Compound & Space group & System & Method & Surface energy [J/m²] \\
\hline
Cr3Au & Pm-3n & (110) surface & ML-PBEsol & 2.49 \\